Surrogate-model predictions

Task: estimate the ML-r2SCAN+rVV10 result for ZrRh3(110) (Pm-3m)/KNbO3(010) (Amm2) (remark: this method failed a lab check: work of separation).
Answer: interfacial work of separation 1.86 J/m²

Task: estimate the ML-r2SCAN+rVV10 result for AuSn4(001) (Ccce)/InVO4(010) (Cmcm) (remark: this method failed a lab check: work of separation).
Answer: interfacial work of separation 1.04 J/m²